# Predictions of a model fitted to DFT for known or invented materials

1. Li2ReVF6 (R3): ML-r2SCAN+U electron effective mass 10 electron masses
2. non-crystalline Fe0.71Al0.29: ML-r²SCAN (remark: a learned potential made the glass) density 6.3 g/cm³
3. La3SiCl3 (I4_132), neutral Cl vacancy (V_Cl), Cl-rich: ML-r2SCAN+rVV10 formation energy 4.4 eV
4. amorphous Ti51P25Ir24 oxide: ML-r2SCAN with HSE06's shift (remark: a learned potential made the glass; this method failed a lab check) estimated Tauc gap 3.8 eV